Estimates for ideal, clean interfaces

Calculations on Pb(111) on Al-ended LiAlO2(101) (γ-LiAlO2 structure) with ML-r2SCAN+rVV10 (remark: this method failed a lab check: a work of adhesion's change between two substrates) yield an interfacial work of separation of 0.6 J/m2.

With ML-r2SCAN+rVV10, we obtain for P3221 SiO2(01-11) on Pnma P2O5(100) an interfacial work of separation of 0.3 J/m2.

Calculations on rock-salt LuN(100)/orthorhombic InI(010) with ML-r2SCAN+rVV10 yield an interfacial work of separation of 0.6 J/m2.

With ML-r2SCAN+rVV10, we obtain for orthorhombic ScAlN2(010) [wurtzite (10-10)]/SiO2(101) [P41212] an interfacial work of separation of 2.9 J/m2.

Calculations on Cmcm NbB(001) on P6/mmm LaGa2(0001) with ML-r2SCAN+rVV10 yield an interfacial work of separation of 3 J/m2.

With ML-r2SCAN+rVV10, we obtain for Pm-3m SmRh(110) on P3121 GeO2(01-11) (remark: this method failed a lab check: work of separation) an interfacial work of separation of 3.1 J/m2.

Calculations on orthorhombic Ta3S2(010)/fcc Cu(111) with ML-r2SCAN+rVV10 yield an interfacial work of separation of 1 J/m2.

With ML-r2SCAN+rVV10, we obtain for tetragonal Hf5Te4(110)/rhombohedral SnSb2Te4(0001) (remark: this method failed a lab check: work of separation) an interfacial work of separation of 0.6 J/m2.

Calculations on Pm-3m BaMoO3(100) on Fd-3m YRh2(100) with ML-r2SCAN+rVV10 yield an interfacial work of separation of 2.4 J/m2.

With ML-r2SCAN+rVV10, we obtain for cubic Pd3Sn(111)/rhombohedral Al4C3(0001) (remark: this method failed a lab check: work of separation) an interfacial work of separation of 1.6 J/m2.

Calculations on hexagonal Be(10-10)/tetragonal Sn(101) with ML-r2SCAN+rVV10 yield an interfacial work of separation of 1.7 J/m2.

With ML-r2SCAN+rVV10, we obtain for MoSi2-type TaNi2(110)/cubic TiC(100) an interfacial work of separation of 3.3 J/m2.

With ML-r2SCAN+rVV10, we obtain for rhombohedral Al2O3(0001)/cubic CdTe(111)B an interfacial work of separation of 0.9 J/m2.

Calculations on cubic BaZrO3(110)/monoclinic Cu2SiS3(010) with ML-r2SCAN+rVV10 yield an interfacial work of separation of 1.4 J/m2.

Calculations on Cu3Au-type PaIr3(111)/orthorhombic TiGe2(001) with ML-r2SCAN+rVV10 yield an interfacial work of separation of 3.9 J/m2.

Calculations on L12 HfIr3(100)/hexagonal Nb4AlC3(0001) with ML-r2SCAN+rVV10 yield an interfacial work of separation of 6.5 J/m2.